Task: estimate the ML-r²SCAN result for the (121) surface of NbCu4 (I4/m).
Answer: energy of adsorption of OH (r²SCAN meta-GGA) -1.48 eV

Q: What does ML-r²SCAN give for InAlAs2(110) contacted by Ti2Cu3?
A: The interfacial energy γ is 0.09 J m⁻².

Task: estimate the ML-r²SCAN result for In3BiSm2 (P3m1, no. 156).
Answer: incompressibility 57 GPa

Task: estimate the ML-HSE result for NH4RbSO4 (Pnma, no. 62).
Answer: predicted bandgap energy 7.03 eV

Q: What does ML-r²SCAN give for the Ti(Rh) alloy at 700 K?
A: The grain boundary segregation free energy is -0.51 eV.

Q: What does ML-r2SCAN+rVV10 give for 1L MoS2 on a Cd(10-10) electrode?
A: The work of separation without relaxation is 0.44 J m⁻².

Q: What does ML-r2SCAN+D4 give for BiBr2 (P-3m1, no. 164)?
A: The shear modulus μ is 5.5 GPa.

Q: What does ML-r2SCAN+rVV10 give for melt-quenched amorphous Ti–La–Nb–Zr–O (16.2 at.% Ti, 11.3 at.% La, 5.2 at.% Nb, 1.7 at.% Zr and 65.6 at.% O) (remark: a learned potential made the glass)?
A: The mass density (ρ) is 5.06 g cm⁻³.